- triclinic C22H30O4Te2Si2 (P-1): ML-r²SCAN+rVV10 average electron effective mass 4.5 m₀
- tetragonal Cd2ZnGe2OS6 (P-42_1m): ML-DFT-r2SCAN average electron effective mass 0.254 m₀
- monoclinic SrCuLaS3 (P2_1/m): ML-DFT-r2SCAN average electron effective mass 0.62 m₀
- tetragonal CaMg2Zn2O5 (I-4): ML-r²SCAN, without spin-orbit coupling, over all directions average electron effective mass 0.36 m₀
- monoclinic Ca3NiTa2O9 (C2/m): ML-DFT-r2SCAN average electron effective mass 1.56 m₀
- monoclinic Rb2U3NbO12 (C2/m): ML-r²SCAN+U average electron effective mass 23.8 m₀
- monoclinic Al(NH3)3Br3 (P2_1/c): ML-r²SCAN+rVV10 average electron effective mass 0.40 m₀
- triclinic ordered Cs0.125K2Rb0.875MgBr5 (P-1): ML-r²SCAN+rVV10 average electron effective mass 0.41 m₀
- monoclinic RhH2P3O10 (P2_1/c): ML-DFT-r2SCAN average electron effective mass 7.6 m₀
- NaTlSnSe2 (C2/m): ML-r²SCAN+rVV10 average electron effective mass 0.29 m₀
- monoclinic NaI4 (C2/m): ML-r²SCAN+rVV10 average electron effective mass 0.81 m₀
- tetragonal Ca2ZnO2Br2 (I4/mmm): ML-r²SCAN+rVV10 average electron effective mass 0.41 m₀
- orthorhombic MgCoTeO5 (P2_12_12_1): ML-r²SCAN+U average electron effective mass 0.45 m₀
- monoclinic AgPt2BO6 (C2/c): ML-DFT-r2SCAN average electron effective mass 1.73 m₀
- triclinic NaAcP2S6 (P-1): ML-DFT-r2SCAN average electron effective mass 1.19 m₀
- monoclinic C6H20Cl2N4O4S (C2/c): ML-r²SCAN+rVV10 average electron effective mass 2.27 m₀
- tetragonal LiFeAt2Br2 (I-4): ML-r²SCAN+U+rVV10 average electron effective mass 16.4 m₀
- rhombohedral TiTaN3 (R3c): ML-DFT-r2SCAN average electron effective mass 0.94 m₀
- monoclinic ordered CaZr0.5Hf0.5N2 (P2/m): ML-DFT-r2SCAN average electron effective mass 0.31 m₀
- orthorhombic RaCaReH11 (Fmm2): ML-DFT-r2SCAN average electron effective mass 1.04 m₀
- triclinic SrCuF6 (P-1): ML-DFT-r2SCAN average electron effective mass 6.7 m₀
- BScSe3 (R3): ML-r²SCAN+rVV10 average electron effective mass 1.23 m₀
- triclinic N11H10O2 (P-1): ML-r²SCAN+rVV10 average electron effective mass 14.4 m₀
- Gd2YO3ClF2 (P-1): ML-r²SCAN+rVV10 average electron effective mass 11.0 m₀
- GaHCl2 (P63/mmc): ML-r²SCAN+rVV10 average electron effective mass 0.59 m₀
- trigonal KNp(PO4)2 (P-3): ML-DFT-r2SCAN average electron effective mass 10.4 m₀
- trigonal CaSiTeO6 (P-31c): ML-r²SCAN, without spin-orbit coupling, over all directions average electron effective mass 0.61 m₀
- rhombohedral K2IrTe3O12 (R-3m): ML-DFT-r2SCAN average electron effective mass 4.3 m₀
- triclinic Mg2CuMoO6 (P1): ML-r²SCAN+U average electron effective mass 4.7 m₀
- monoclinic Na2Li2NpO4 (C2/m): ML-DFT-r2SCAN average electron effective mass 5.1 m₀
- MgV2Pt3Ge3 (Imm2): ML-DFT-r2SCAN average electron effective mass 1.23 m₀
- YAmV2O8 (I-4m2): ML-DFT-r2SCAN average electron effective mass 19.9 m₀